Machine-learning estimates, not calculations

With surrogate r2SCAN+rVV10, we obtain for Cmcm Fe3Al2Si4(010) on P2/c Lu2WO6(100) (remark: this method failed a lab check: work of separation) a work of separation of 1.35 J/m².
Calculations on cubic La (111) on a rhombohedral NiS (02-21) substrate with surrogate r2SCAN+rVV10 yield a work of separation of 3.31 J/m².
With surrogate r2SCAN+rVV10, we obtain for hcp Er (10-10) on a cubic SrHg (110) substrate a work of separation of 1.61 J/m².
With surrogate r2SCAN+rVV10, we obtain for Fm-3m HfN(100) on Fm-3m HfB12(100) a work of separation of 2.99 J/m².